## BaB2O4(11-20) [R3c] with a ZnSe(110) [F-43m] overlayer
ML-r²SCAN+rVV10 with HSE06 band edges results
valence band offset E_v(ZnSe) − E_v(BaB2O4): 2.5 eV

## MoS2(0001) [R3m] with a Na4OI2(001) [I4/mmm] overlayer
ML-r²SCAN+rVV10 with HSE06 band edges results
valence band offset E_v(Na4OI2) − E_v(MoS2): 0.0 eV

## Al4C3(0001) [R-3m] with a ScPO4(110) [I41/amd] overlayer
ML-r²SCAN+rVV10 with HSE06 band edges results
valence band offset E_v(ScPO4) − E_v(Al4C3): -4.8 eV

## CuGaSe2(110) [I-42d] with a CsPbF3(110) [Pm-3m] overlayer
ML-r²SCAN+rVV10 with HSE06 band edges results
valence band offset E_v(CsPbF3) − E_v(CuGaSe2): -0.9 eV

## PbSe(111) [Fm-3m] with a Ga2O3(0001) [R-3c] overlayer
ML-r²SCAN+rVV10 with HSE06 band edges results
valence band offset E_v(Ga2O3) − E_v(PbSe): -3.4 eV

## Fm-3m NaF(100) on P-3m1 MgI2(0001)
ML-r²SCAN+rVV10 with HSE06 band edges results
valence band offset E_v(NaF) − E_v(MgI2): -1.8 eV

## I4mm BaSrTi2O6(100) [perovskite (110)] on Fm-3m K2PdCl6(111)
ML-r²SCAN+rVV10 with HSE06 band edges results
valence band offset E_v(BaSrTi2O6) − E_v(K2PdCl6): 0.9 eV

## CaTiO3(010) [Pnma] with a Sb2Te2Se(0001) [R-3m] overlayer, coincidence cell 4
ML-r²SCAN+rVV10 with HSE06 band edges results
valence band offset E_v(Sb2Te2Se) − E_v(CaTiO3): 2.3 eV

## AlSb(110) [F-43m] with a CaMg2Sb2(0001) [P-3m1] overlayer, coincidence cell 2
ML-r²SCAN+rVV10 with HSE06 band edges results
valence band offset E_v(CaMg2Sb2) − E_v(AlSb): 0.2 eV

## GeS(001) [Pnma] with a ZnS(110) [F-43m] overlayer
ML-r²SCAN+rVV10 with HSE06 band edges results
valence band offset E_v(ZnS) − E_v(GeS): -1.1 eV

## BaTiO3(100) [Amm2] with a CaGa2As2(10-14) [R-3m] overlayer
ML-r²SCAN+rVV10 with HSE06 band edges results
valence band offset E_v(CaGa2As2) − E_v(BaTiO3): 4.0 eV

## SrN2O6(111) [Pa-3] with a GaF3(11-20) [R-3c] overlayer
ML-r²SCAN+rVV10 with HSE06 band edges results
valence band offset E_v(GaF3) − E_v(SrN2O6): -2.2 eV